Rough figures, taken from calculations and perturbed at random.

Within approximate r²SCAN, the E$_{seg}$ (relative to bulk Si$_{0.5}$Ge$_{0.5}$) for the Si$_{0.5}$Ge$_{0.5}$/Si(110) interface containing H interstitials (0.6×10¹⁴ per cm²) (remark: the alloy is an ordered stand-in) comes to -0.05 eV.
The table lists the approximate r²SCAN segregation energy relative to bulk germanium for Zn replacing Ge or Si at the interface between Ge and the Si(001) substrate (0.84×10¹⁴ per cm²) as about 0.19 eV.
We report the approximate r²SCAN segregation energy relative to bulk silicon for Sn substituting for Ge or Si at the Si$_{0.75}$Ge$_{0.25}$/Si(001) heterointerface (1.69×10¹⁴ per cm²) (remark: the alloy is an ordered stand-in) as 0.05 eV.
With approximate HSE06, the E$_{seg}$ (relative to bulk Si$_{0.75}$Ge$_{0.25}$) for the Si$_{0.75}$Ge$_{0.25}$/Si(110) interface containing F interstitials (1.19×10¹⁴ per cm²) (remark: the alloy is an ordered stand-in) is about 0.04 eV.
Our approximate HSE06 estimate of the E$_{seg}$ (relative to bulk In$_{0.5}$Ga$_{0.5}$P) for B replacing Ga or In at the interface of In$_{0.5}$Ga$_{0.5}$P grown on GaAs(001) (1.56×10¹⁴ per cm²) is -0.11 eV.
Using approximate r²SCAN, we find that the segregation energy relative to bulk germanium for the GaAs/Ge(001) interface containing Na interstitials (0.78×10¹⁴ per cm²) is about -0.05 eV.
The segregation energy relative to bulk silicon obtained with approximate r²SCAN for Mg substituting for Ge or Si at the Si$_{0.75}$Ge$_{0.25}$/Si(001) heterointerface (0.84×10¹⁴ per cm²) (remark: the alloy is an ordered stand-in) is -0.3 eV.
If you need the E$_{seg}$ (relative to bulk Si$_{0.5}$Ge$_{0.5}$) for tellurium replacing germanium or silicon at the interface of Si$_{0.5}$Ge$_{0.5}$ grown on (001)-oriented germanium (1.55×10¹⁴ per cm²) (remark: the alloy is an ordered stand-in), approximate r²SCAN gives about 0.09 eV.
Q: What is the approximate HSE06 segregation energy relative to bulk germanium for tellurium replacing germanium or silicon at the interface of Si$_{0.5}$Ge$_{0.5}$ grown on (001)-oriented germanium (1.55×10¹⁴ per cm²) (remark: the alloy is an ordered stand-in)? A: -0.2 eV.
For the E$_{seg}$ (relative to bulk Si$_{0.75}$Ge$_{0.25}$) of O in an interfacial interstitial site of the Si-on-Si$_{0.75}$Ge$_{0.25}$(001) heterostructure (1.66×10¹⁴ per cm²) (remark: the alloy is an ordered stand-in; a nearly equal site gives another shift), approximate HSE06 yields about 0.0 eV.
Approximate HSE06 puts the E$_{seg}$ (relative to bulk In$_{0.25}$Ga$_{0.75}$As) for Sc replacing Ga or In at the interface of In$_{0.25}$Ga$_{0.75}$As grown on GaAs(001) (1.56×10¹⁴ per cm²) at 0.0 eV.
For the segregation energy relative to bulk silicon for Li as an interstitial at the interface of Si0.75Ge0.25 on Si(110) (1.19×10¹⁴ per cm²) (remark: the alloy is an ordered stand-in), the approximate r²SCAN value is -0.12 eV.
Modelling Se replacing Ge or Si at the interface between Ge and the Si(110) substrate (1.59×10¹⁴ per cm²) with approximate r²SCAN, one finds that the segregation energy relative to bulk germanium is about 0.02 eV.
Method: approximate r²SCAN; property: segregation energy relative to bulk germanium; structure: bismuth occupying the germanium site at the interface of GaAs grown on (001)-oriented germanium (0.78×10¹⁴ per cm²); value: -0.01 eV.
